Neural-network predictions

Calculations on a film of FeNi3(110) on monoclinic HfO2(10-1) with ML-r²SCAN+rVV10 with HSE06 band edges (remark: this method failed a lab check) yield an E_c − E_F at the interface of 2.03 eV. Calculations on a film of ScAl3(110) on AlSb(110) with ML-r²SCAN+rVV10 with HSE06 band edges (remark: this method failed a lab check) yield an E_c − E_F at the interface of 1.01 eV.